Learned estimates of DFT results for known or invented materials (not calculations).

Task: estimate the ML-DFT-r2SCAN result for RbTi2N7O6 (space group P-1).
Answer: electronic permittivity 3.46